Neither calculated nor measured, every value below is a machine-learned model's estimate of what the named method would find. Some random noise has been added.

The short answer is that the ML-predicted r2SCAN film-substrate work of separation (including relaxation, with the impurity remaining on the surface where it is more stable) for tetragonal zirconia-type HfO2(101) covered first with 1.3e15 C atoms per square centimetre and then with Rh(001) (remark: not checked against measurements) is about 0.10 J/m2.
ML-predicted HSE06 | W occupying one Al site with the Al_i defect as its nearest neighbour in wurtzite AlN (remark: all defects neutral) | defect-defect binding energy | -0.4 eV
Applied to NiAl(110) on Y-ended YB2(0001) (aluminium diboride structure) with 8.5 O atoms per square nanometre between them (remark: not checked against measurements), ML-predicted r2SCAN gives the relaxed adhesion energy (work per area to split the interface, minimized over which surface keeps the impurity) as 1.1 J/m².
Turning to the nearest-neighbour configuration of the La-on-In substitution and an interstitial Mn atom in In2O3 (Ia-3), the ML-predicted HSE06 pair binding energy (neutral charge states, negative if unbound) amounts to about 0.57 eV.
